Estimated by a model fitted to DFT

ML-predicted r²SCAN+rVV10 run on erbium antimonide (100) (Fm3̄m)/aluminum antimonide (100) (F4̄3m) (remark: this method failed a lab check: work of separation) finished: work of separation (WoS) = 1.2 J m-2
ML-predicted r²SCAN+rVV10 run on Pm-3n Nb3Te(100) on R-3c LaAlO3(01-12) (remark: this method failed a lab check: work of separation) finished: work of separation (WoS) = 2.28 J m-2
ML-predicted r²SCAN+rVV10 run on P42/mnm RuO2(100) on Im-3m W(100) finished: work of separation (WoS) = 4.83 J m-2
ML-predicted r²SCAN+rVV10 run on vanadium nitride (100) (Fm3̄m)/Ti₂AlN(0001) (P6₃/mmc) finished: work of separation (WoS) = 4.23 J m-2
ML-predicted r²SCAN+rVV10 run on germanium monosulfide (100) (Pnma)/SrGeTeO₆(112̄2) (P312) finished: work of separation (WoS) = 0.87 J m-2
ML-predicted r²SCAN+rVV10 run on FeAl₆(100) (Cmcm)/LuRh₂(110) (Fd3̄m) finished: work of separation (WoS) = 4.33 J m-2
ML-predicted r²SCAN+rVV10 run on Fd-3m Fe3O4(100) on Pm-3m NbRh3(100) finished: work of separation (WoS) = 3 J m-2
ML-predicted r²SCAN+rVV10 run on P63/mmc Cd(0001) on Fm-3m HfO2(111) (remark: this method failed a lab check: work of separation) finished: work of separation (WoS) = 0.53 J m-2
ML-predicted r²SCAN+rVV10 run on ruthenium aluminide (110) (Pm3̄m)/dirhodium phosphide (111) (Fm3̄m) finished: work of separation (WoS) = 3.21 J m-2
ML-predicted r²SCAN+rVV10 run on Na₃OCl(110) (Pm3̄m)/ScAuSn(100) (F4̄3m) finished: work of separation (WoS) = 0.82 J m-2
ML-predicted r²SCAN+rVV10 run on Pm-3n W(111) on Pnma CaH2(001) (remark: this method failed a lab check: work of separation) finished: work of separation (WoS) = 2.5 J m-2
ML-predicted r²SCAN+rVV10 run on molybdenum(100) (Im3̄m)/carbon(0001) (P6₃/mmc) finished: work of separation (WoS) = 1.65 J m-2